A fitted model's guesses (not first-principles results)

Task: estimate the ML-HSE06 result for the (10-10) surface of Ca4Zn3F14 (space group P-62m) (from the bulk band edges).
Answer: CBM depth below vacuum 1.67 eV

Task: estimate the ML-r2SCAN+rVV10 result for the germanium monoxide (100) surface (space group No. 62) (from the bulk band edges).
Answer: CBM depth below vacuum 2.93 eV